These calculated values have been blurred a little, so none is exact.

The approximate r2SCAN+rVV10 with HSE06 band edges result for the barrier height for holes going from NdAlO3 to Y3TaO7 of a film of rhombohedral NdAlO3(11-20) on orthorhombic Y3TaO7(100) (remark: 4f levels left out) is 0.01 eV.
Approximate HSE | Cl migration by the vacancy mechanism in CdTe (F-43m, zinc-blende, on Te's site, paired with a vacancy of Te, charge +1) (remark: The lowest form's or the saddle's largest moves, in the smaller cell and then in HSE06, add up to over 0.8 Å, so HSE06's value is less sure) | migration barrier in all three dimensions | 1.82 eV
The approximate r²SCAN number for the E_seg (relative to bulk In0.5Ga0.5P) of substitutional Se on the As or P site at the In0.5Ga0.5P/GaAs(001) heterointerface (0.78×10¹⁴ per cm²) is about 0.0 eV.
For a trigonal Ta2C(10-10)/cubic SrTe(100) stack (remark: this method failed a lab check: work of separation), we find the approximate r2SCAN+rVV10 W_sep to be about 2.1 J/m².
Next is diffusion of the Ga_Zn-Vac_Zn complex in zinc-blende ZnS (charge state -1), where approximate r²SCAN puts the maximum E_saddle among steps that move the dopant at 1.50 eV.
In the case of the InAsP (P content 12.5%)/InP heterojunction (substrate: AlAs0.4375Sb0.5625(001)), the barrier height for electrons going from InAs0.875P0.125 to InP from approximate HSE06 + spin-orbit coupling is 0.30 eV.
With exchange and correlation described by approximate HSE, the complex binding energy for (N_O–F_i)^{-2} formed from N_O^{-1} + F_i^{-1} (isolated defects minus complex) for the F-N pair (F_i–N_O) in c-In2O3 (remark: N_O–F_i can rearrange into a lower defect; F_i can rearrange into a lower defect) is -0.01 eV.
The approximate HSE result for the complex binding energy for neutral pair from neutral constituents (isolated defects minus complex) of the F-Mg pair (F_i–Mg_Si) in 4H-SiC (P6_3mc, No. 186) is 3.19 eV.
The value we adopt for the approximate r2SCAN+rVV10 with HSE06 band edges barrier height for electrons going from PbI2 to Mo0.75W0.25Te2 of Mo0.75W0.25Te2 on PbI2 is about 0.58 eV.
The approximate r²SCAN prediction for the energy change on moving the impurity from the main interface site to a substitutional site in the second atomic layer of Si of B substituting for Ge or Si at the Ge/Si(001) heterointerface (1.69×10¹⁴ per cm²) is 0.09 eV.
With exchange and correlation described by approximate r²SCAN, the strongest segregation energy for Nb in Ru at 600 K is about -0.44 eV.
This section concerns Zr on La's site next to interstitial H in hexagonal La2O3 (P-3m1), whose (+2/0) transition level above the valence band in approximate HSE is about 2.76 eV.
Method: approximate HSE; property: complex binding energy for Fermi level in the middle of the gap (isolated defects minus complex); structure: the Zr-La pair (Zr_Al–La_Al) in alpha-Al2O3; value: 0.2 eV.
Approximate r²SCAN puts the upper limit on E_mig for 3D diffusion for diffusion of interstitial He in rhombohedral YOF (charge state 0) at about 1.38 eV.
According to approximate r²SCAN, the substitutional dopant energy in the sixth silicon atomic layer from the interface, referenced to the primary interface site for the Si0.5Ge0.5/Si(001) heterostructure with an interfacial Ge or Si atom replaced by Mg (1.69×10¹⁴ per cm²) (remark: the alloy is an ordered stand-in) equals 0.51 eV.
The value we adopt for the approximate PBE0 (0/-1) acceptor level above the valence band of the Zr-F pair (Zr_La–F_O) in hexagonal La2O3 (P-3m1, No. 164) is about 5.13 eV.
